Learned estimates of DFT results:

Task: estimate the ML-r²SCAN+rVV10 result for a neutral S vacancy in SiAsS3 in R-3 (S-rich).
Answer: defect formation enthalpy ΔH_f 1.88 eV

Q: What does ML-RPBE give for a (110) slab of Ca5 Tl1 U2 Y1 in No. 227?
A: The RPBE-calculated adsorption energy E_ads for OH is -2.26 eV.

Task: estimate the ML-r²SCAN result for the (F_As + As_F) defect complex in TlAsF6 (thallium hexafluoroarsenate) in No. 166 (charge: 0).
Answer: total energy change on exchanging the positions of two nearby atoms 8.93 eV

Task: estimate the ML-PBEsol result for In1 Sb4 Tb15 Te18 in No. 87.
Answer: bulk resistivity at room temperature 46.2 μΩ·cm

Q: What does ML-r²SCAN give for a (10-11) slab of Ag1 Sn1 in No. 194?
A: The workfunction is 4.33 eV.

Q: What does ML-r²SCAN give for Au8 Bi1 Cu8 Ga4 Sn1 in No. 164?
A: The rigidity modulus is 22.4 GPa.

Task: estimate the ML-r²SCAN result for a (0001) slab of Mn1 Ni1 Sn1 in No. 194.
Answer: r²SCAN adsorption energy of F -1.26 eV

Task: estimate the ML-r²SCAN result for a (100) slab of Ag5 As2 Sb3 Se5 in No. 12.
Answer: workfunction 4.91 eV

Q: What does ML-r²SCAN give for a-ZrNbTa (atomic ratio Zr:Nb:Ta = 65:21:14) (remark: a learned potential made the glass)?
A: The ΔE_f is 0.17 eV atom⁻¹.

Q: What does ML-r²SCAN give for the neutral V_Tb defect in F1 O3 Se1 Tb1 in No. 11 (Tb-rich)?
A: The defect formation enthalpy ΔH_f is 14.82 eV.

Task: estimate the ML-r²SCAN result for manganese antimonide/3C-SiC(100).
Answer: specific interface energy γ_i 2.63 J/m2

Q: What does ML-HSE06 + spin-orbit coupling give for the zinc sulfide/In0.75Al0.25As0.4375P0.5625 interface on a (001) InP substrate (remark: this method failed a lab check)?
A: The band offset VBM(ZnS) − VBM(In0.75Al0.25As0.4375P0.5625) is -0.69 eV.

Task: estimate the ML-HSE06 + spin-orbit coupling result for the InxGa1−xAs (x = 0.5)/cadmium selenide interface on a (001) In0.625Al0.375As substrate (remark: this method failed a lab check).
Answer: band offset VBM(In0.5Ga0.5As) − VBM(CdSe) 0.74 eV

Task: estimate the ML-r²SCAN result for Ag1 Cu2 Zn3 in No. 71.
Answer: formation enthalpy -0.03 eV atom⁻¹

Task: estimate the ML-r²SCAN with HSE06 band edges result for IrSn2/InAlAs2(110) (remark: this method failed a lab check).
Answer: n-type Schottky barrier height 0.64 eV

Task: estimate the ML-r²SCAN result for Ga2 S4 Se4 Ta1 Tl5 in No. 5.
Answer: predicted band gap E_g 2.11 eV

Task: estimate the ML-HSE06 + spin-orbit coupling result for the aluminum arsenide/InxAl1−xAs (x = 0.4375) interface on a (001) InP substrate (remark: this method failed a lab check).
Answer: band offset VBM(AlAs) − VBM(In0.4375Al0.5625As) -0.09 eV

Task: estimate the ML-r²SCAN+rVV10 result for Cs2 Ge1 S4 in No. 12.
Answer: CBM effective mass 1.36 m_e

Q: What does ML-HSE06 + spin-orbit coupling give for the Al0.625Ga0.375As0.8125P0.1875/InxAl1−xP (x = 0.6875) interface on a (001) GaAs substrate (remark: this method failed a lab check)?
A: The band offset VBM(Al0.625Ga0.375As0.8125P0.1875) − VBM(In0.6875Al0.3125P) is 0.17 eV.

Q: What does ML-r²SCAN give for Au11 Fe12 Mn6 Re1 Sc6 in No. 6?
A: The rigidity modulus is 44.6 GPa.

Task: estimate the ML-r²SCAN+rVV10 with HSE06 band edges result for calcium oxide (100) with a Nb4O5(100) overlayer, fit 2 (remark: this method failed a lab check).
Answer: n-type Schottky barrier height 1.84 eV

Task: estimate the ML-HSE06 result for the C_i defect in Ba1 C1 Ga4 O6 Pt1 in No. 36 (remark: further charges may be stable).
Answer: (1+/0) level relative to the valence band maximum 1.52 eV

Q: What does ML-r²SCAN+rVV10 give for non-crystalline Zr21.3Bi9.1Ti4.5O65.2 (remark: a learned potential made the glass)?
A: The ΔE_f is -3.09 eV atom⁻¹.

Q: What does an ML model of a dielectric-dependent hybrid + spin-orbit coupling give for the PbHfxSn1−xO3 (x = 0.25)/potassium niobate interface on a (001) AgNbO3 substrate (remark: this method failed a lab check)?
A: The band offset VBM(PbHf0.25Sn0.75O3) − VBM(KNbO3) is 0.65 eV.